At the ML-hybrid DFT (HSE06) level, Mn3MoNi2 [P4/mmm] shows a predicted band gap of 0.00 eV.
According to ML-hybrid DFT (HSE06), Ni2HfO3(WO4) [Cm] has a predicted band gap of 3.88 eV.
At the ML-hybrid DFT (HSE06) level, InMg2CuTe4 [I-4] shows a predicted band gap of 1.85 eV.
At the ML-hybrid DFT (HSE06) level, Rb3Ac2Y3Ag3Ir2F29 [P1] shows a predicted band gap of 2.15 eV.
According to ML-hybrid DFT (HSE06), BiSbTeS2 [Pnma] has a predicted band gap of 1.28 eV.
According to ML-hybrid DFT (HSE06), RuB31N32 [Imm2] has a predicted band gap of 2.26 eV.
According to ML-hybrid DFT (HSE06), In3SbO7 [P1] has a predicted band gap of 2.56 eV.
According to ML-hybrid DFT (HSE06), WPt4Ge2 [Fmm2] has a predicted band gap of 0.00 eV.
At the ML-hybrid DFT (HSE06) level, C14H20FAsOS [P2_1] shows a predicted band gap of 4.69 eV.
According to ML-hybrid DFT (HSE06), FeCoO3 [Cmcm] has a predicted band gap of 2.53 eV.
At the ML-hybrid DFT (HSE06) level, PdNiLa2O6 [R-3] shows a predicted band gap of 2.80 eV.
At the ML-hybrid DFT (HSE06) level, Bi2Sr9Te6 [C2/m] shows a predicted band gap of 1.30 eV.
At the ML-hybrid DFT (HSE06) level, InTl3NaCsBr8 [C2/c] shows a predicted band gap of 3.21 eV.
According to ML-hybrid DFT (HSE06), Y6As17TiO36 [P1] has a predicted band gap of 2.48 eV.
According to ML-hybrid DFT (HSE06), K3RbCs2I6 [C2/m] has a predicted band gap of 4.91 eV.
According to ML-hybrid DFT (HSE06), NbTi4Gd3Sr3O18 [R3m] has a predicted band gap of 4.08 eV.